ML-r²SCAN predicts that Al and Co on each other's sites in AlCo3 (space group P63/mmc) (charge: 0) has a formation energy of a close antisite pair of 0.18 eV.